Machine-learning estimates, not calculations

Compound, Symmetry, Case, Functional, Remark, Result
hexagonal La2O3, P-3m1, S on O's site next to interstitial O, ML-HSE06, shallow levels aren't counted, transition level above valence band (+4/+2) 1.76 eV
monoclinic ZrO2, "P21/c, #14", Si-C pair (Si_Zr–C_Zr), ML-HSE06, shallow levels aren't counted, transition level above valence band (-4/-5) 5.09 eV
anatase TiO2, I41/amd, interstitial Cu next to interstitial Li, ML-HSE06, shallow levels aren't counted, transition level above valence band (+3/+2) 1.92 eV
wurtzite GaN, -, Na-Ca pair (Na_Ga–Ca_Ga), ML-estimated HSE06, shallow levels aren't counted, transition level above valence band (-1/-2) 1.15 eV
bixbyite In2O3, -, Te-Al pair (Te_O–Al_In), ML-HSE06, shallow levels aren't counted, transition level above valence band (+6/+4) 0.6 eV
θ-Al2O3, -, vacancy-As pair (V_Al–As_O), ML-HSE06, shallow levels aren't counted, transition level above valence band (-2/-3) 4.49 eV
alpha-quartz SiO2, P3221, Be on Si's site next to interstitial Li, ML-estimated HSE06, shallow levels aren't counted, transition level above valence band (+1/0) 0.83 eV
HfO2, "Pca21, #29", N-Ca pair (N_O–Ca_Hf), ML-estimated HSE06, shallow levels aren't counted, transition level above valence band (+2/+1) 1.51 eV
4H-SiC, "P63mc, #186", vacancy-P pair (V_Si–P_C), ML-estimated HSE06, shallow levels aren't counted, transition level above valence band (+1/0) 0.45 eV
Si-I, -, C-Ta pair (C_i–Ta_Si), surrogate HSE06, shallow levels aren't counted, transition level above valence band (+1/0) 0.55 eV
2H-WS2, -, Ti-Mg pair (Ti_W–Mg_W), ML-HSE06, shallow levels aren't counted, transition level above valence band (-2/-3) 1.29 eV
ordered Hf0.5Zr0.5O2, "Pc, #7", "K-Ti pair (K_i–Ti_Zr), an ordered alloy", surrogate HSE06, shallow levels aren't counted, transition level above valence band (+2/+1) 0.51 eV